formula, method, remark, formation energy [eV/atom]
amorphous Si59Al41 oxynitride with 33% N, ML-DFT-r2SCAN, a learned potential made the glass, -2.29
Al21.6Y10Si4.6Ti2.3O61.4 glass, ML-DFT-r2SCAN, a learned potential made the glass, -3.30
"germanium-arsenic-selenium glass (16 at.% Ge, 19 at.% As and 65 at.% Se)", ML-r2SCAN+D3, a learned potential made the glass, -0.10
Si14.1Sc10.8Ta8.8O66.3 glass, ML-DFT-r2SCAN, a learned potential made the glass, -3.14
"gallium-antimony-tellurium-selenium glass (12 at.% Ga, 21 at.% Sb, 14 at.% Te and 53 at.% Se)", ML-r2SCAN+D3, a learned potential made the glass, -0.23
amorphous Ge29Si12Te46Se13, ML-r2SCAN+D3, a learned potential made the glass, -0.01
amorphous Al54Sb46 oxynitride with 14% N, ML-DFT-r2SCAN, a learned potential made the glass, -2.19
amorphous Si49Al40Sc11 oxynitride with 20% N, ML-DFT-r2SCAN, a learned potential made the glass, -2.65
amorphous Ge64S31Ga5, ML-r2SCAN+D3, a learned potential made the glass, -0.11
"tin-silicon-selenium glass (22 at.% Sn, 13 at.% Si and 65 at.% Se)", ML-r2SCAN+D3, a learned potential made the glass, -0.31
amorphous Ge33Se47Te20, ML-r2SCAN+D3, a learned potential made the glass, -0.10
"germanium-antimony-selenium glass (16 at.% Ge, 21 at.% Sb and 63 at.% Se)", ML-r2SCAN+D3, a learned potential made the glass, -0.19